Estimates, from a fitted model

The ML-estimated bandgap of EuCu₁.₈₈Rb₀.₁₂SnSe₄ is roughly 1.5 eV. The ML-estimated bandgap of P3̄m1 Ge₀.₉₅Sn₀.₀₅Bi₄S₇ is roughly 0.18 eV.